Neural-network predictions (not first-principles results).

rhombohedral Ga₃KTe₈F₁₂ (R32, no. 155) by ML-DD-r2SCANH with spin-orbit coupling -> predicted band gap 2.16 eV
monoclinic ZnTa₄Hf₄Ba₃Cs₄O₂₄ (C2/m, no. 12) by ML-HSE06 hybrid DFT -> predicted band gap 3.96 eV
tetragonal Ta₃Sr₄O₁₀ (I4/mmm, no. 139) by ML-HSE06 hybrid DFT -> predicted band gap 0.00 eV
BaAt2 (Pnma) by ML-HSE06 hybrid DFT -> predicted band gap 3.57 eV
orthorhombic Ga₂CdZnCs₃Cl₁₃ (Fmm2, no. 42) by ML-HSE06 hybrid DFT -> predicted band gap 5.14 eV
monoclinic AlCdCuTe₃ (Cc, no. 9) by ML-HSE06+D3 -> predicted band gap 1.83 eV
monoclinic CaGe₅Br₁₂ (C2/m, no. 12) by ML-HSE06 hybrid DFT -> predicted band gap 3.11 eV
monoclinic CrTbO₄F (P2₁/c, no. 14) by ML-HSE06 hybrid DFT (remark: 4f levels left out) -> predicted band gap 4.09 eV
La4SiRhO2 (P2/m) by ML-HSE06 hybrid DFT -> predicted band gap 0.00 eV
rhombohedral Ge₃B₃O₉N (R32, no. 155) by an ML model of an optimally tuned hybrid -> predicted band gap 8.03 eV
monoclinic Zn₃Ir₂Ca₄ (C2/m, no. 12) by ML-HSE06 hybrid DFT -> predicted band gap 0.00 eV
triclinic CdBe₇Si₈Sb₄P₁₂ (P1, no. 1) by ML-HSE06 hybrid DFT -> predicted band gap 1.32 eV